A fitted model's guesses for possibly hypothetical materials (not calculations)

We ran ML-HSE06 + spin-orbit coupling on the Hg$_{0.0625}$Zn$_{0.9375}$S$_{0.875}$Se$_{0.125}$/In$_{0.6875}$Ga$_{0.3125}$As interface, (110) orientation, at the in-plane lattice constant of InP (remark: this method failed a lab check) and found that its band offset VBM(Hg$_{0.0625}$Zn$_{0.9375}$S$_{0.875}$Se$_{0.125}$) − VBM(In$_{0.6875}$Ga$_{0.3125}$As) is -1.0 eV.

When In0.25Ga0.75As/In0.1875Ga0.8125As on InP(110) is calculated with ML-HSE06 + spin-orbit coupling (remark: this method failed a lab check), the band offset VBM(In$_{0.25}$Ga$_{0.75}$As) − VBM(In$_{0.1875}$Ga$_{0.8125}$As) is 0.0 eV.

When GaAs0.4375P0.5625/Ge on GaAs(110) is calculated with ML-HSE06 + spin-orbit coupling (remark: this method failed a lab check), the band offset VBM(GaAs$_{0.4375}$P$_{0.5625}$) − VBM(Ge) is -0.8 eV.

When the In$_{0.125}$Ga$_{0.875}$As/In$_{0.75}$Al$_{0.1875}$Ga$_{0.0625}$As$_{0.75}$Sb$_{0.25}$ interface, (001) orientation, at the in-plane lattice constant of GaAs is calculated with ML-HSE06 + spin-orbit coupling (remark: this method failed a lab check), the band offset VBM(In$_{0.125}$Ga$_{0.875}$As) − VBM(In$_{0.75}$Al$_{0.1875}$Ga$_{0.0625}$As$_{0.75}$Sb$_{0.25}$) is -0.5 eV.